# Surrogate-model predictions for possibly hypothetical materials (not first-principles results)

compound & functional & remark & predicted Tauc bandgap E$_g$ [eV] \\
\hline
amorphous Ge$_{0.17}$As$_{0.32}$Te$_{0.23}$Se$_{0.28}$ & ML-r2SCAN with HSE06's shift & a learned potential made the glass; this method failed a lab check & 1.0 \\
amorphous La$_{0.43}$Ge$_{0.24}$Pb$_{0.21}$Y$_{0.12}$O$_{1.515}$ & ML-r2SCAN with HSE06's shift & a learned potential made the glass; this method failed a lab check & 3.6 \\
amorphous La$_{0.41}$Ta$_{0.39}$Al$_{0.2}$O$_{1.89}$ & ML-r2SCAN with HSE06's shift & a learned potential made the glass; this method failed a lab check & 5.1 \\
amorphous Si$_{0.62}$Sc$_{0.38}$O$_{1.81}$ & ML-r2SCAN with HSE06's shift & a learned potential made the glass; this method failed a lab check & 6.1 \\
amorphous Ta36Hf33W22Si9 oxide & ML-r2SCAN with HSE06's shift & a learned potential made the glass; this method failed a lab check & 4.3 \\
amorphous Ge11Ga6Se83 & ML-r2SCAN with HSE06's shift & a learned potential made the glass; this method failed a lab check & 1.5 \\
amorphous Ge$_{0.32}$Sb$_{0.11}$Te$_{0.57}$ & ML-r2SCAN with HSE06's shift & a learned potential made the glass; this method failed a lab check & 0.5 \\
amorphous Ti$_{0.51}$Ga$_{0.4}$Ta$_{0.09}$O$_{1.845}$ & ML-r2SCAN with HSE06's shift & a learned potential made the glass; this method failed a lab check & 4.2 \\
amorphous Cr60La23Al17 oxide & ML-r2SCAN with HSE06's shift & a learned potential made the glass; this method failed a lab check & 3.9 \\
amorphous B$_{0.7}$Al$_{0.13}$Si$_{0.12}$Mg$_{0.05}$O$_{1.535}$ & ML-r2SCAN with HSE06's shift & a learned potential made the glass; this method failed a lab check & 7.5 \\
amorphous Ge$_{0.14}$Te$_{0.57}$Se$_{0.29}$ & ML-r2SCAN with HSE06's shift & a learned potential made the glass; this method failed a lab check & 0.8 \\
amorphous zirconium aluminum hafnium silicon oxynitride (Al/(Zr+Al+Hf+Si) = 0.12, Hf/(Zr+Al+Hf+Si) = 0.11, Si/(Zr+Al+Hf+Si) = 0.05, N/(N+O) = 0.13) & ML-r2SCAN with HSE06's shift & a learned potential made the glass; this method failed a lab check & 4.0 \\
amorphous Nb$_{0.48}$Al$_{0.29}$Si$_{0.14}$Zr$_{0.09}$O$_{2.095}$ & ML-r2SCAN with HSE06's shift & a learned potential made the glass; this method failed a lab check & 4.4 \\
amorphous Ta$_{0.58}$Al$_{0.22}$Si$_{0.18}$Ti$_{0.02}$O$_{2.18}$ & ML-r2SCAN with HSE06's shift & a learned potential made the glass; this method failed a lab check & 4.8 \\
amorphous Ge$_{0.72}$Mg$_{0.18}$Ti$_{0.1}$O$_{1.82}$ & ML-r2SCAN with HSE06's shift & a learned potential made the glass; this method failed a lab check & 4.5 \\
amorphous As$_{0.31}$Se$_{0.47}$S$_{0.22}$ & ML-r2SCAN with HSE06's shift & a learned potential made the glass; this method failed a lab check & 1.7 \\